Throughout this document, values are a machine-learned model's estimates of what the named functional would produce, not calculations or measurements. Some random noise has been added.

For the TiAl(101)/rhombohedral trifluoride-type AlF3(01-12) junction incorporating 0.55 ML of F (remark: not checked against measurements), the ML-predicted r2SCAN relaxed separation work (lower of the values for leaving the impurity on the film or on the substrate) is 0.46 J/m2.
Applied to rutile-type RuO2(100) covered first with N at a dose of 1.2e15 cm^-2 and then with Cu(111) (remark: not checked against measurements), ML-predicted r2SCAN gives the separation energy per unit area (after relaxation, impurity kept on the side that minimizes the energy) as 0.0 J/m2.
If ML-predicted r2SCAN is used for an interface between Pt and Ge(001) containing one Au atom in an interstitial position (remark: an idealized interface), the resulting dopant segregation energy (positive if the dopant prefers the semiconductor interior to every interface site) is -2.87 eV.
Within the ML-predicted HSE06 approximation, the binding energy (separated minus paired, all defects neutral) for SiGe containing a single N atom replacing Si and one Be atom in place of a host Ge atom as nearest neighbours takes the value about 1.6 eV.
If you need the binding energy (energy released when two neutral defects form a neutral pair) for Ge containing substitutional Ga on the Ge site and an extra Ta atom between lattice sites as nearest neighbours, ML-predicted HSE06 gives 1.5 eV.
For a defect pair in ZrSiO4 (I41/amd) with an interstitial N atom next to an interstitial Ta atom (remark: all defects neutral), ML-predicted HSE06 gives the binding energy as 6.0 eV.
The ML-predicted HSE06 defect binding energy (pair and separate parts all uncharged, positive means bound) for one F atom in place of a host O atom and Fe on the In sublattice in adjacent positions in the bixbyite In2O3 lattice is about 0.56 eV.
What does ML-predicted r2SCAN give for the interfacial segregation energy of C occupying one Si site at an interface site in the Yb3Ge5 (AlB2 type with ordered vacancies)/Si(111) stack (remark: an idealized interface)? -0.2 eV.
In this work, the relaxed work of separation (impurity left on the energetically preferred surface) for Ni(001) on rock salt-type TiN(001) with a sheet density of 2.5e14 O atoms per cm² where the two meet (remark: not checked against measurements) at the ML-predicted r2SCAN level is 1.5 J/m2.
Applied to the Rh(111)/tetragonal zirconia-type HfO2(001) interface after the addition of 9.2 atoms/nm² of Al (remark: not checked against measurements), ML-predicted r2SCAN gives the work of separation (relaxed, with the impurity staying on whichever surface gives the lower energy) as 1.6 J/m².
The table lists the ML-predicted HSE06 binding energy for an extra Ti atom between lattice sites adjacent to Y substituting for Hf in Hf0.5Zr0.5O2 in hafnia's polar orthorhombic form, with Hf and Zr in alternate (001) planes (remark: all defects neutral) as about 5.32 eV.
Estimated work of adhesion (energy per area to part the interface into relaxed surfaces, leaving the impurity where the energy is lower) for the Ru(0001)/O-ended PdCoO2(0001) (delafossite structure) junction incorporating 6.3 C atoms per square nanometre (remark: not checked against measurements) (ML-predicted r2SCAN): 2.6 J/m².
ML-predicted HSE06 | the 1NN complex of Cr occupying one Ga site with Bi occupying one O site in Ga2O3 (C2/m) (remark: all defects neutral) | defect-pair binding energy | -0.51 eV
For the Zn/Si(111) interface with C on a host lattice site (remark: an idealized interface), the interfacial dopant segregation energy expected from ML-predicted r2SCAN is -0.3 eV.
